## C$_{11}$H$_8$Cl$_4$N$_3$OOs (P-1)
ML-r2SCAN+rVV10 results
electron band mass: 11 m_e